Neural-network predictions for possibly hypothetical materials:

With ML-r²SCAN+D3, we obtain for melt-quenched amorphous Ge0.7As0.3 (remark: a learned potential made the glass) an estimated bandgap energy with band tails omitted of 1.29 eV.

With an ML model of a learned potential, we obtain for melt-quenched amorphous Y0.37Ge0.32Al0.31O1.66 a mass density ρ_m of 4.13 g/cc.

With ML-r²SCAN+rVV10, we obtain for Mg3Se2Cl2 [P-3m1, no. 164] a formation enthalpy of -1.80 eV/atom.

With ML-r²SCAN+rVV10 with HSE06 band edges, we obtain for a film of gallium(010) on calcium fluoride (110) an electron Schottky barrier of 4.18 eV.